Surrogate-model predictions

Q: What does ML-predicted r2SCAN+rVV10 give for a cubic TmNiSb(100)/tetragonal BaHBr(001) stack?
A: The separation work is 0.88 J/m^2.

Q: What does ML-predicted r2SCAN+rVV10 give for P63/mmc AuSn(0001) on I4/mmm TaNi2(112)?
A: The separation work is 3.2 J/m^2.

Q: What does ML-predicted r2SCAN+rVV10 give for R-3c LaCuO3(01-12) on F-43m SiGe(110) (remark: this method failed a lab check: work of separation)?
A: The separation work is 4 J/m^2.

Q: What does ML-predicted r2SCAN+rVV10 give for a hexagonal Mg(0001)/SiC(110) (F-43m) stack (remark: this method failed a lab check: work of separation)?
A: The separation work is 2.37 J/m^2.